Estimated by a model fitted to DFT

According to estimated DFT-HSE06, the selenium-vacancy pair (Se_N–Va_Al) in wurtzite AlN (remark: shallow levels aren't counted) has a transition level above valence band (-1/-2) of 2.67 eV.
According to ML-estimated DFT-HSE06, the hafnium-sodium pair (Hf_Si–Na_i) in β-N4Si3 (remark: shallow levels aren't counted) has a transition level above valence band (0/-1) of 4.28 eV.
At the ML-estimated DFT-r2SCAN level, diffusion of nitrogen-site sodium via nitrogen vacancies in WC-type NTa (P-6m2) shows a migration barrier of 4.38 eV.
At the surrogate DFT-HSE06 level, Ru migration by the interstitial mechanism in Si2N2O (Cmc21) (orthorhombic, charge +2) shows a migration barrier of 0.83 eV.
At the surrogate DFT-HSE06 level, the silicon-yttrium pair (Si_Ga–Y_Ga) in wurtzite GaN shows a binding energy (positive if they attract) (Si_Ga(+1) + Y_Ga(0) → Si_Ga–Y_Ga(+1)) of 0.14 eV.
At the ML-estimated DFT-HSE06 level, the boron-yttrium pair (B_C–Y_C) in C (Fd-3m) shows a binding energy (positive if they attract) (B_C(-1) + Y_C(0) → B_C–Y_C(-1)) of 0.29 eV.
According to ML-DFT-HSE06, the silver-nitrogen pair (Ag_Si–N_i) in Si-I (remark: shallow levels aren't counted) has a transition level below conduction band (0/-1) of 0.36 eV.
At the estimated DFT-HSE06 level, the selenium-beryllium pair (Se_O–Be_i) in ordered Hf0.5Zr0.5O2 (Pc) (ordered alloy) (remark: shallow levels aren't counted) shows a transition level above valence band (0/-2) of 5.22 eV.